Values estimated by a neural network for possibly hypothetical materials (not calculations):

| crystal | symmetry | theory | solar absorptance of an opaque sample [%] |
|---|---|---|---|
| AuHf4Ga | F-43m | ML-DFT (r2SCAN) | 43 |